Machine-learning estimates, not calculations

monoclinic HfO2 [P21/c], complex of the Co interstitial and an interstitial O atom at nearest-neighbour separation by surrogate HSE06 → energy released by the reaction Co_i(+1) + O_i(0) → Co_i–O_i(+1) 1.32 eV
alpha-quartz SiO2 [P3221], O_i interstitial beside a K interstitial by estimated HSE06 → binding energy (positive if they attract) (K_i(+1) + O_i(+1) → K_i–O_i(+2)) -0.76 eV
silicon, substitutional Bi on the Si sublattice paired with interstitial Na by ML-HSE06 → energy gain upon Bi_Si(0) + Na_i(+1) + e⁻ → Bi_Si–Na_i(0) 0.18 eV
monoclinic ZrO2 [P21/c], Nb on Zr's site next to interstitial Be by ML-estimated HSE06 → binding energy for Nb_Zr(-1) + Be_i(0) → Nb_Zr–Be_i(-1) 0.3 eV
NiSi [Pnma], Ru_Si-V_Si pair, orthorhombic by ML-estimated r2SCAN → migration enthalpy 1.92 eV
rock-salt MgO, complex of Sb on the Mg site and a F atom at an interstitial site by ML-estimated HSE06 → complex binding energy with E_F at mid-gap 0.97 eV
hexagonal GaN, Mo_Ga-N_i complex by estimated HSE06 (remark: shallow levels aren't counted) → energy of the +2/+1 transition below the conduction band bottom 1.98 eV
wurtzite AlN, C on the N sublattice with a single N interstitial as its nearest neighbour by surrogate HSE06 → energy lowering upon pairing, C_N(-1) + N_i(-3) → C_N–N_i(-4) -1.2 eV